Machine-learning estimates, not calculations

surrogate HSE06 run on zinc-blende AlAs (space group F-43m), nearest-neighbor pair of substitutional Sb on the Al sublattice and Sb replacing an Al atom finished: binding energy (positive if they attract) (Sb_Al(0) + Sb_Al(+1) → Sb_Al–Sb_Al(+1)) = 0.27 eV
ML-HSE06 run on bixbyite In2O3, F on O's site next to Ta on In's site finished: defect-pair binding energy for F_O(+1) + Ta_In(+2) → F_O–Ta_In(+3) = -0.84 eV
ML-predicted HSE06 run on zinc-blende GaSb (space group F-43m), Si on Sb's site next to interstitial O finished: defect-pair binding energy for Si_Sb(-1) + O_i(0) → Si_Sb–O_i(-1) = 0.48 eV
ML-HSE06 run on β-Si3N4 (space group P63/m), S_N substitutional defect next to interstitial Fe finished: binding energy for E_F pinned at the valence band's top = -1.36 eV
ML-HSE06 run on α-Al2O3, B occupying one Al site with P on the Al sublattice as its nearest neighbour finished: pair binding energy for a Fermi level at mid-gap = 0.75 eV
surrogate HSE06 run on beta-Ga2O3, single Ge atom replacing Ga directly beside interstitial Cu finished: fixed-charge binding energy for Ge_Ga(+1) + Cu_i(-1) → Ge_Ga–Cu_i(0) = 0.73 eV
ML-estimated HSE06 run on silicon, Bi on Si's site next to interstitial Cl finished: binding energy at E_F = the conduction band's bottom = 0.58 eV
ML-predicted HSE06 run on C (space group Fd-3m), complex of the C interstitial and Cd on the C sublattice at nearest-neighbour separation finished: E_B (neutral) = 4.59 eV
ML-predicted HSE06 run on polar orthorhombic HfO2, K_i-O_i pair finished: binding energy at E_F = the conduction band's bottom = -0.01 eV
ML-estimated HSE06 run on α-quartz SiO2, complex formed by the lithium interstitial and the vanadium interstitial finished: binding energy (positive if they attract) (between neutral defects) = 2.73 eV
ML-HSE06 run on Hf0.5Zr0.5O2 in hafnia's polar orthorhombic form, with Hf and Zr in alternate (001) planes, P on O's site next to Ti on Hf's site finished: binding energy, neutral complex from neutral partners = 0.78 eV
surrogate HSE06 run on wurtzite ZnO, complex of C at an O site and a Li_i interstitial finished: binding energy with pair and constituents neutral = 1.32 eV
ML-estimated HSE06 run on zinc-blende GaAs (space group F-43m), Ga_As-Y_Ga complex finished: complex binding energy, Ga_As(0) + Y_Ga(0) → Ga_As–Y_Ga(0) = 0.33 eV
ML-predicted HSE06 run on InGaZnO4 (space group P2/m), interstitial N beside Be in place of one In atom, an ordered alloy finished: binding energy (positive if they attract) (between neutral defects) = 2.39 eV
ML-estimated HSE06 run on wurtzite GaN, S on N's site next to interstitial O finished: binding energy (positive if they attract) (between neutral defects) = 0.73 eV
surrogate HSE06 run on cuprite Cu2O, nearest-neighbor pair of Ta on the Cu site and Ga at an O site finished: binding energy associated with Ga_O(+1) + Ta_Cu(+2) → Ga_O–Ta_Cu(+3) = -0.1 eV